Q: What does ML-r2SCAN with HSE06 band edges give for MoRh3 on AlN(0001) (remark: this method failed a lab check)?
A: The n-type Schottky barrier is 3.29 eV.

Task: estimate the ML-r2SCAN with HSE06 band edges result for Mg2Er on ZnSe(001) (remark: this method failed a lab check; 4f levels left out).
Answer: n-type Schottky barrier 0.47 eV